# Predictions of a model fitted to DFT for real and hypothetical materials (not first-principles results)

CoPd5Pt6 (Immm) by ML-r2SCAN -> states at Fermi level 1.2 per eV per atom
triclinic S11H9F3Sn2O3 (P-1) by ML-r²SCAN+SOC -> valence spin splitting coefficient α 0.000 eV Å
tetragonal Mg5Zn4Cd4 (I4/m) by ML-r2SCAN -> states at Fermi level 0.31 per eV per atom
rhombohedral YGdAl2O6 (R32) by ML-r2SCAN -> lead of parallel spins over the best other order 1 meV per magnetic atom
orthorhombic Sc3Zr4Al (Immm) by ML-r2SCAN -> interband ε2 (5 eV) 6.3
triclinic Rb3Hf3Sn2F21 (P-1) by ML-PBE0 -> estimated least direct gap 6.7 eV
orthorhombic BaSeS3 (Pnma) by ML-r²SCAN+rVV10 -> estimated least direct gap with spin-orbit coupling 2.0 eV
monoclinic NpRe2Br8 (C2/m) by ML-r²SCAN+rVV10 -> magnetisation 0.05 T
trigonal MnTi3S6 (P-3m1) by ML-r2SCAN -> Curie Weiss temperature 199 K
tetragonal Ba6Mg6AlZn2 (P4mm) by ML-r2SCAN -> elastic constant (C12) 12 GPa
tetragonal BaPd2P4 (I4/mmm) by ML-r2SCAN -> colour CIELAB (L*) 68
ScHf5Si4 (Amm2) by ML-r2SCAN -> interband ε2 (0.75 eV) 30